Values estimated by a neural network for known or invented materials

the Au(111)/Ag<sub>3</sub>Sn(001) interface was studied in ML-r²SCAN+rVV10 (remark: this method failed a lab check), where its work of separation equals 2.00 J/m².
Within ML-r²SCAN with HSE06's shift, glassy Ta–Se (7 at.% Ta and 93 at.% Se) (remark: a learned potential made the glass; this method failed a lab check) is found to have a predicted Tauc gap of 1.41 eV.
Within ML-DFT-r2SCAN, Al1 P1 Se3 Zn3 (Amm2, orthorhombic) (temperature: 300) is found to have a mean lattice thermal conductivity with one isotope of each element at 300 K by the Boltzmann equation in r2SCAN of 13.8 W/(m K).
Within ML-r²SCAN+rVV10, Sn6Nb5S16 (Cm) is found to have a predicted band gap of 0.00 eV.
Within ML-r²SCAN+rVV10, a Rh(100) contact to 1L-HfS<sub>2</sub> is found to have a unrelaxed work of separation of 2.02 J/m².
Within an ML model of a dielectric-dependent hybrid+SOC, the Ba<sub>0.5</sub>Ca<sub>0.5</sub>GeO<sub>3</sub>/AgNbO<sub>3</sub> heterojunction (substrate: NaNbO<sub>3</sub>(001)) (remark: this method failed a lab check) is found to have a hole barrier from the first layer into the second of -0.83 eV.
Within ML-r²SCAN+rVV10, glassy Al-La-Hf-O-N (cation ratio Al:La:Hf = 72:19:9, N/(N+O) = 0.09) (remark: a learned potential made the glass) is found to have a Young's modulus of 128 GPa.
SrBiBS4 (P21/m) was studied in ML-DFT-HSE06, where its predicted band gap equals 2.37 eV.
Within an ML model of a learned potential, glassy Ga–As–S (5 at.% Ga, 21 at.% As and 74 at.% S) is found to have a density of 2.63 g/cm³.
Within ML-DFT-HSE06, Ba2IClF2 (P4mm) is found to have an electronic permittivity of 3.13.
Within ML-DFT-HSE06, Ag1 Hf2 Sb1 Se8 Y1 (P-3m1, trigonal) is found to have a predicted band gap of 0.00 eV.
The (10-1) surface of CaLaC2 (P2) was studied in ML-r²SCAN+rVV10, where its surface energy equals 0.80 J/m2.
Within ML-r²SCAN+rVV10 with HSE06 band edges, Fm-3m SnF3(110) on F-43m ZnTe(100) is found to have a valence offset (film less substrate) of -2.68 eV.
Within ML-DFT-r2SCAN, glassy (Ga<sub>0.63</sub>In<sub>0.37</sub>)<sub>2</sub>O<sub>3</sub> (remark: a learned potential made the glass) is found to have a static dielectric constant of 13.2.
Mn2Sc2S5 (P-4m2) was studied in ML-r²SCAN+rVV10, where its electron effective mass equals 0.69 m_e.
La2 Ni1 P9 Ra14 (I4/mmm, tetragonal) was studied in an ML model of the bands' velocities (r²SCAN, with PBEsol's spin-orbit correction), where its plasma energy in r2SCAN equals 1.03 eV.